README: all listed values are machine-learned estimates of what the stated method would give and should not be cited as calculations or measurements. Some random noise has been added.

ML-r²SCAN | nitrogen substituting for Si placed at the W5Si3-on-Si(111) interface (remark: an idealized interface) | dopant segregation energy (positive if the dopant prefers the semiconductor interior to every interface site) | -2.3 eV
If ML-HSE06 is used for F_i–P_La in hexagonal La2O3, the resulting E_bind (neutral defects, isolated defects minus complex) is about 3.7 eV.
The ML-HSE06 functional places the binding energy (positive if they attract) (between neutral defects) for the complex formed by Pd substituting for Ga and O substituting for N in gallium nitride (GaN) at 1.44 eV.
Result for V(110) on LaAlO3(11-20) with an amount of fluorine equivalent to 0.67 ML trapped beneath the film (remark: this method failed a lab check: a work of adhesion's change between two substrates), ML-r2SCAN+rVV10 level, film-substrate work of separation (including relaxation, with the impurity remaining on the surface where it is more stable): about 1.68 J/m².
Based on ML-r2SCAN+rVV10, the relaxed separation energy per unit area for the Ru(0001)-on-O-terminated PdCoO2(0001) interface carrying sulfur at 0.43 monolayer coverage (remark: this method has passed no lab check, and failed one on pairs that react) is estimated at 0.7 J/m².
For the segregation energy per dopant atom of gallium occupying one Si site at the plane of contact between Ga2O3 and Si(001) (remark: an idealized interface; a learned potential made the glass), ML-r²SCAN yields 0.0 eV.
We consider an interface holding 2.4e14 atoms/cm² of hydrogen between CuPd(110) and IrO2(100) (remark: not checked against measurements), for which the ML-r²SCAN work of separation (relaxed separated slabs minus the joined interface, per unit area, with the impurity on its preferred side) is 1.48 J/m².
The interface segregation energy obtained with ML-r²SCAN for one boron atom in an interstitial position sitting between the Yb film and the Ge(110) surface (remark: an idealized interface) is -3.14 eV.
Note that the ML-r²SCAN best-site segregation energy for a single nitrogen atom replacing Ge where Sc0.9Si0.1O1.55 meets Ge(001) (remark: an idealized interface; a learned potential made the glass) is about -1.1 eV.
With exchange and correlation described by ML-r2SCAN+rVV10, the relaxed work of adhesion for CuAu(101) bonded to WSi2(101) with 9.3e14 hydrogen atoms per square centimetre in between (remark: this method has passed no lab check, and failed one on pairs that react) is 1.9 J/m².
Note that the ML-HSE06 binding energy (positive if they attract) (between neutral defects) for Na on Si's site next to interstitial Cu in diamond cubic Si (Fd-3m) is 2.20 eV.
The short answer is that the ML-r²SCAN interfacial segregation energy for the germanium-on-Si substitution at an interface site in the Y2O3/Si(001) stack (remark: an idealized interface; a learned potential made the glass) is -0.58 eV.
The ML-r²SCAN value of the best-site segregation energy (interface minus semiconductor interior) for a substitutional boron atom sitting between the Zn film and the SiGe(110) surface (remark: an idealized interface) is -0.3 eV.
Method: ML-r²SCAN; property: relaxed film-substrate work of separation; structure: the Os(0001)-on-ZnO(10-10) interface carrying boron at a coverage of 0.25 ML (remark: not checked against measurements); value: 2.2 J/m².
Note on gold at an interstitial site at an interface site in the Sb/Si(110) stack (remark: an idealized interface): interface segregation energy with ML-r²SCAN is -2.7 eV.
The ML-r²SCAN functional places the film-substrate work of separation (including relaxation, with the impurity remaining on the surface where it is more stable) for Sc(0001)/TaN-terminated Ta2N(11-21) with 5.9e14 atoms/cm² of carbon between film and substrate (remark: not checked against measurements) at 3.4 J/m².
